Estimated by a model fitted to DFT

HfO2 (Pca21), Nb on Hf's site next to Sc on Hf's site
functional: estimated HSE06
binding energy of the complex for E<sub>F</sub> = E<sub>v</sub> + E<sub>g</sub>/2 (positive if bound): 0.26 eV